Machine-learning estimates, not calculations

NiSb(10-10)/NiB(111) interface
functional: ML-predicted r2SCAN+rVV10
work of separation per unit area: 1.32 J m⁻²

RbErO$_{2}$(10-14)/HgF$_{2}$(111) interface
functional: ML-predicted r2SCAN+rVV10
work of separation per unit area: 1.28 J m⁻²

SrMg(100)/CsICl$_{2}$(12-32) interface
functional: ML-predicted r2SCAN+rVV10
remark: this method failed a lab check: work of separation
work of separation per unit area: 2.75 J m⁻²

Hf(10-10)/NbAs(001) interface
functional: ML-predicted r2SCAN+rVV10
work of separation per unit area: 4.4 J m⁻²

C2/m Ga2O3(100) on F-43m GaSb(110)
functional: ML-predicted r2SCAN+rVV10
work of separation per unit area: 0.27 J m⁻²

Pd(111)/Co$_{2}$B(110) interface
functional: ML-predicted r2SCAN+rVV10
work of separation per unit area: 4.33 J m⁻²

Cmcm SrSn(010) on I41/amd MoB(001)
functional: ML-predicted r2SCAN+rVV10
work of separation per unit area: 1.5 J m⁻²

Nb$_{3}$Pt(111)/Rh(111) interface
functional: ML-predicted r2SCAN+rVV10
work of separation per unit area: 5.02 J m⁻²

TlI(111)/Sr$_{2}$Nb$_{2}$O$_{7}$(010) interface
functional: ML-predicted r2SCAN+rVV10
work of separation per unit area: 0.33 J m⁻²

V$_{3}$Si(111)/Pd$_{3}$Sn(111) interface
functional: ML-predicted r2SCAN+rVV10
work of separation per unit area: 3.45 J m⁻²

film of Sc(0001) on W-ended WC(0001) (tungsten carbide type)
functional: ML-predicted r2SCAN+rVV10
remark: this method has passed no lab check, and failed one on pairs that react
interface separation energy: 4.1 J m⁻²

R3m Ga3PO7(11-20) on F-43m BP(100)
functional: ML-predicted r2SCAN+rVV10
work of separation per unit area: 3.32 J m⁻²